Machine-learning estimates, not calculations

formula	theory	remark	work of separation [J/m²]
hexagonal Be(0001) on top of B2 VTc(100)	ML-estimated r²SCAN+rVV10	-	4.42
hexagonal CuS(0001) on top of tetragonal TeO2(110)	ML-estimated r²SCAN+rVV10	this method failed a lab check: work of separation	0.64